{"compound": "Fd-3m ZnGa2O4(100) on Pnma PbBi2S4(100)", "method": "ML-r2SCAN+rVV10", "interface dipole [eV]": 1.01}
{"compound": "monoclinic O22 Pb4 Sr4 Ti5", "space_group": "C2/m", "method": "ML-DFT-r2SCAN", "gap slope with pressure [meV/GPa]": 36}
{"compound": "tetragonal Au9 Co1 Ga2", "space_group": "P4/mmm", "method": "ML-DFT-r2SCAN", "spin polarisation of current [%]": 24}
{"compound": "tetragonal Al1 Ba1 In1 Te4", "space_group": "P4/nbm", "system": "temperature: 300 K", "method": "ML-r2SCAN+rVV10", "median speed (heat carriers) [km/s]": 1.47}